Surrogate-model predictions

polar orthorhombic HfO2 (space group Pca21, No. 29), Hf-vacancy-assisted migration of Hf-site Y, charge state -5; estimated r2SCAN; migration barrier 2.87 eV
α-Al2O3, Be substitutional on Al next to an Y substitutional on Al; ML-estimated HSE06 (remark: shallow levels aren't counted); (0/−) charge transition level above the VBM 1.42 eV
4H-SiC (space group P63mc, No. 186), Sc substitutional on C next to a K interstitial defect; ML-predicted HSE06 (remark: shallow levels aren't counted); (2+/+) charge transition level above the VBM 0.78 eV